Estimates, from a fitted model

For each compound: ML-estimated volume per atom [Å³]; ML-estimated highest optical mode frequency [wavenumbers]; ML-estimated Debye temperature Θ_D [K]
F1 O3 S1 V1: 13.09 1059 340
Ba2 La2 O11 Ti2 Zn2: 13.23 758 420
RbLi2Br3O9: 15.25 850 260
Na3AlAs2: 24.2 370 270
Cr1 O6 Sn1 Te1: 11.43 780 510
Ag4 Na2 S3: 20.2 276 200
Co1 Mn1 O4 V1: 11.25 734 440
P8 Rb6 S32 Sb2 Sn3: 26.6 595 200
Mn3H8C6As2O10 [P21/c]: 11.72 2932 320
Ba1 Ge2 K1 O7 Sc1: 15.10 881 400
B0.1Bi0.9SeI: 32.5 389 120
Nb1 S6 Sm1 Sr2: 23.2 396 290
Ga1 Na7 O15 S2 Si3: 12.94 1166 460
H6 N18 O1 P12 Rb2 [C2/c]: 12.66 2189 470
Se2 Tb3: 25.3 185 230
Li2 O13 Si4 Ti2 [C2/c]: 10.85 1091 680
TbAs0.92O0.08: 23.9 218 290
Ge0.98As0.02Pb2S4 [P21/c]: 25.3 421 180
O1 Pt1 Se1: 16.14 505 240
Na3Ni5O: 13.82 414 360
Ce5Rh3: 25.0 179 150
As1 O3 Pb1: 15.56 811 250
ScO (scandium monoxide): 11.30 447 670
As1 C1 F5 N2 O1 Te2: 17.56 1624 170